Estimated by a model fitted to DFT

According to ML-estimated r²SCAN+rVV10, P-6m2 WC(11-20) on P63/mcm Ti5Si3(0001) has a work of separation of 4.3 J/m². At the ML-estimated r²SCAN+rVV10 level, Pm-3m ErMg(110) on Pbcn Rh2O3(001) (remark: this method failed a lab check: work of separation) shows a work of separation of 5.3 J/m². At the ML-estimated r²SCAN+rVV10 level, Co2Si(101)/Pt(100) shows a work of separation of 4.8 J/m². According to ML-estimated r²SCAN+rVV10, ZrC(100)/V2AlC(0001) has a work of separation of 3.9 J/m².